Throughout this document, values are a machine-learned model's estimates of what the named functional would produce, not calculations or measurements. Some random noise has been added.

Density functional theory with ML-estimated r2SCAN puts the interfacial dopant segregation energy for an extra Cr atom between lattice sites in the interfacial region of PdCu3 (relaxed from COD 5910109)/Si(111) (remark: an idealized interface) at -1.5 eV.
Density functional theory with ML-estimated r2SCAN puts the interface segregation energy (referenced to the dopant inside the semiconductor, negative if the best interface site attracts it) for a single Si atom replacing Ge in the interfacial region of Li/Ge(110) (remark: an idealized interface) at 0.01 eV.
With the ML-estimated r2SCAN functional, the bulk-to-interface transfer energy (dopant energy at the best interface site minus that in the semiconductor) for a single Ag interstitial at the interface of HfGe on Si(001) (remark: an idealized interface) works out to -2.8 eV.
Evaluating the dopant segregation energy (best interface site relative to the semiconductor interior, negative if the interface is preferred) for the amorphous Dy0.9Si0.1O1.55/SiGe(001) heterointerface hosting the B interstitial (remark: an idealized interface; a learned potential made the glass) with ML-estimated r2SCAN gives -7.5 eV.
System: one Mg atom in place of a host Ge atom at the ScGe/Ge(111) interface (remark: an idealized interface); functional: ML-estimated r2SCAN; segregation energy per atom (most stable interface position minus a position inside the semiconductor): -1.43 eV.
Note that the ML-estimated r2SCAN interfacial segregation energy (energy at the preferred interface site, taking the semiconductor interior as zero) for P on the Ge sublattice in the interfacial region of Cu (fcc)/Ge(110) (remark: an idealized interface) is about -1.3 eV.
According to ML-estimated r2SCAN, the segregation energy per dopant atom for substitutional Sb on the Si site sitting between the Zr2Si film and the SiGe(001) surface (remark: an idealized interface) equals -1.4 eV.
Within ML-estimated r2SCAN, the segregation energy for an interface between Cr (bcc) and Ge(111) containing the W interstitial (remark: an idealized interface) comes to about -3.6 eV.
The segregation energy (best interface site versus semiconductor bulk, negative values favour pile-up) for the Zn interstitial at the interface of Si(111) with an overlayer of NbAu2 (remark: an idealized interface), according to ML-estimated r2SCAN, is -2.2 eV.
